ML-DD-RSH-CAM gives Ag on Mg's site in AgMgTaO4 [I-4] (remark: further charges may be stable) an acceptor level (0/-1) above Ev of 2.88 eV.
ML-GGA-PBEsol gives hexagonal Ca3Mn5AlGa6Co2 [#193] an estimated band gap of 0.00 eV.
ML-r²SCAN gives a VB2/CdSe(0001) stack a specific interface energy γi of 1.36 J/m^2.
ML-r²SCAN gives Sc on amorphous Al2O3 with 4.5 O/nm² between them (remark: a learned potential made the glass) a work of adhesion Wad for rigid separation of 3.55 J/m^2.